Neural-network predictions for materials that may not exist (not first-principles results)

ML-r²SCAN, against HSE06's band edges predicts that Sn on Ta's site in LiCu2TaSe4 (P-42m) has a depth of the deepest CTL from the closest band edge of 0.86 eV.

ML-DFT-r2SCAN predicts that LaHf10ScC4N4 (C2/m) has a solar absorptance of an opaque sample of 49.2 %.